Task: estimate the ML-r2SCAN+rVV10 result for the Pb(001)/AlF₃(01−12) interface (remark: this method failed a lab check).
Answer: reversible work per unit area to separate the interface into two free surfaces 0.3 J/m²

Q: What does ML-r2SCAN+rVV10 give for the CuZn(110)/NbB(111) interface (remark: this method failed a lab check)?
A: The reversible work per unit area to separate the interface into two free surfaces is 3.3 J/m².

Q: What does ML-r2SCAN+rVV10 with HSE06 band edges give for rhombohedral SnSb₂Te₄(0001) with a pyrite-type PdAs₂(100) overlayer (remark: this method failed a lab check)?
A: The n-type Schottky barrier is 0.0 eV.

Q: What does ML-hybrid DFT (HSE06) give for CaAg₅SbO₆ [P-31c]?
A: The predicted energy gap is 1.4 eV.

Task: estimate the ML-DFT (r2SCAN) result for a crystalline Pt₃WC₄/amorphous ZrO₂ stack (remark: a learned potential made the glass).
Answer: unrelaxed W_sep 1.8 J/m²

Q: What does ML-DD-RSH-CAM with spin-orbit coupling give for Rb₃KAu₆S₅ [P31m]?
A: The predicted energy gap is 3.9 eV.

Task: estimate the ML-DFT (r2SCAN) result for the MnRu₂Al₄(102) surface [I4/mmm].
Answer: E_surf 2.0 J/m²

Q: What does ML-DFT (r2SCAN) give for amorphous Fe76B11Ta13 (remark: a learned potential made the glass; the modulus is about 15% above a fully relaxed glass's)?
A: The elastic modulus is 156 GPa.

Task: estimate the ML-hybrid DFT (HSE06) result for an oxygen interstitial in Li₈Nb₂O₉ [P-1] (remark: further charges may be stable).
Answer: (0/+) donor level above the valence band 1.4 eV

Q: What does ML-DFT (PBEsol) give for the ordered Cd₀.₇₅Hg₀.₂₅Rh(01-15) surface [R-3m]?
A: The work function φ is 4.5 eV.

Task: estimate the ML-DFT (r2SCAN) result for an Al₃Tc/amorphous ZrO₂ stack (remark: a learned potential made the glass; this method failed a lab check).
Answer: effective work function of the metal on the dielectric 3.7 eV

Task: estimate the ML-r2SCAN+rVV10 with HSE06 band edges result for cubic RbGeI₃(110) with an orthorhombic Cu₃Sn(100) overlayer (remark: this method failed a lab check).
Answer: n-type Schottky barrier 0.5 eV

Q: What does ML-DFT (r2SCAN) give for a dilute Ni solute in Bi [Fm-3m]?
A: The E_sol relative to the pure solute element is 1.3 eV.

Q: What does ML-r2SCAN+rVV10 give for an orthorhombic VB(010)/tetragonal ZnGa₂Te₄(001) junction, coincidence cell 3 (remark: this method failed a lab check)?
A: The work per unit area to separate the interface into two free surfaces is 2.6 J/m².

Task: estimate the ML-r2SCAN+rVV10 result for Li₂PbSnCl₈ [P-1].
Answer: formation energy per atom -1.5 eV per atom

Task: estimate the ML-DFT (r2SCAN) result for CsZnCrS₃ [Cmcm].
Answer: conduction-band effective mass 1.5 m0